Surrogate-model predictions

With ML-estimated HSE06, we obtain for Si(i) carrying total charge +4 in InGaAs2 (ordered zinc-blende) a migration barrier of 1.51 eV.
Calculations on one Ti atom in place of a host Ga atom immediately neighbouring one Te atom in place of a host P atom in zinc-blende GaP with ML-predicted HSE06 yield a E_B (neutral) of 1.16 eV.
Calculations on molybdenum on the zirconium site paired with titanium in place of one zirconium atom in monoclinic ZrO2 with estimated HSE06 (remark: shallow levels aren't counted) yield a ε(+2/+1) referenced to the valence band edge of 2.81 eV.
Calculations on a complex of an empty Sc lattice site and the Co_i defect at nearest-neighbour separation in cubic Sc2O3 with surrogate HSE06 yield a pair binding energy at total charge -2 of 2.03 eV.
Calculations on the Li_Al substitutional defect and substitutional Cl on the O site side by side in α-Al2O3 with surrogate HSE06 yield an equilibrium binding energy at mid-gap of 1.76 eV.
Calculations on the C_La-C_La complex in A-type La2O3 with ML-HSE06 (remark: shallow levels aren't counted) yield a E(-6/-8) − E_VBM of 5.03 eV.
With surrogate HSE06, we obtain for the nearest-neighbour configuration of the Ni-on-Ga substitution and the As_N substitutional defect in wurtzite GaN a binding energy (positive if they attract) (Fermi level at the valence band's top) of 1.34 eV.
Calculations on the Mg_Al-P_N pair in wurtzite AlN (space group P63mc) with surrogate HSE06 (remark: shallow levels aren't counted) yield a +5/+4 thermodynamic level below the CBM of 5.32 eV.
Calculations on the N_Ge-C_i pair in diamond-cubic Ge (space group Fd-3m) with surrogate HSE06 (remark: shallow levels aren't counted) yield a +1/0 level relative to the VBM of 0.13 eV.
With estimated r2SCAN, we obtain for vacancy-assisted Zr on C sites (with V_C) in rock-salt TiC an energy barrier for diffusion (excluding formation) of 4.84 eV.
With estimated HSE06, we obtain for one Sn atom in place of a host Y atom and K at an interstitial site on neighbouring sites in bixbyite Y2O3 a complex binding energy for total charge 0 of 0.64 eV.
Calculations on Pd atom at an interstitial site in the +1 charge state in hafnon, HfSiO4 with estimated r2SCAN yield a rate-limiting migration barrier of 0.44 eV.